Machine-learning estimates, not calculations

* Zr(0001) on ThO2(111) (fluorite structure): surrogate r²SCAN+rVV10 (remark: this method failed a lab check: a work of adhesion's change between two substrates) work of separation 1.66 J m-2
* HoTl (100) grown on Ti5Si3 (0001): surrogate r²SCAN+rVV10 work of separation 3.09 J m-2